ML estimates for known or invented materials (not simulated directly):

amorphous Y₃₀.₈Ga₉.₂O₆₀ / ML-r2SCAN meta-GGA (remark: a learned potential made the glass) / DC dielectric constant 17.1
amorphous Ti52Al48 oxide / ML-r2SCAN meta-GGA (remark: a learned potential made the glass) / DC dielectric constant 18.0
amorphous Si₂₇Te₆.₃O₆₆.₇ / ML-r2SCAN meta-GGA (remark: a learned potential made the glass) / DC dielectric constant 5.36
glassy Hf-Ti-Si-O (cation ratio Hf:Ti:Si = 77:19:4) / ML-r2SCAN meta-GGA (remark: a learned potential made the glass) / DC dielectric constant 19.8
amorphous SiSeS (atomic ratio Si:Se:S = 7:19:74) / ML-r2SCAN meta-GGA (remark: a learned potential made the glass) / DC dielectric constant 4.98
amorphous Sn₁₈W₆.₈Ge₆.₂O₆₈.₉ / ML-r2SCAN meta-GGA (remark: a learned potential made the glass) / DC dielectric constant 12.2
amorphous Y₃₄.₄La₃.₆Sr₂.₄O₅₉.₅ / ML-r2SCAN meta-GGA (remark: a learned potential made the glass) / DC dielectric constant 18.4
amorphous SiPTeSe (atomic ratio Si:P:Te:Se = 30:5:56:9) / ML-r2SCAN meta-GGA (remark: a learned potential made the glass) / DC dielectric constant 10.7
amorphous In₁₇.₅Sn₁₁.₉Zn₁₀.₃O₆₀.₃ / ML-r2SCAN meta-GGA (remark: a learned potential made the glass) / DC dielectric constant 15.4
amorphous GeTeSe (atomic ratio Ge:Te:Se = 19:24:57) / ML-r2SCAN meta-GGA (remark: a learned potential made the glass) / DC dielectric constant 12.2
amorphous Si–P–Ta–O–N (18.3 at.% Si, 10.9 at.% P, 6 at.% Ta, 36.3 at.% O and 28.5 at.% N) / ML-r2SCAN meta-GGA (remark: a learned potential made the glass) / DC dielectric constant 8.0
amorphous Se81P15Bi4 oxide / ML-r2SCAN meta-GGA (remark: a learned potential made the glass) / DC dielectric constant 10.2
amorphous Si90H10 at 2.230 g/cm³ / ML-r2SCAN meta-GGA (remark: a learned potential made the glass) / DC dielectric constant 15.4
amorphous Ta₂₁.₉Ti₄.₄Nb₂.₉O₇₀.₈ / ML-r2SCAN meta-GGA (remark: a learned potential made the glass) / DC dielectric constant 20.8
amorphous Mg₄₆.₃Ge₂.₄O₅₁.₂ / ML-r2SCAN meta-GGA (remark: a learned potential made the glass) / DC dielectric constant 10.0
amorphous Si₁₅.₈B₁₀.₉Zn₇.₁Ti₃.₈O₆₂.₅ / ML-r2SCAN meta-GGA (remark: a learned potential made the glass) / DC dielectric constant 5.75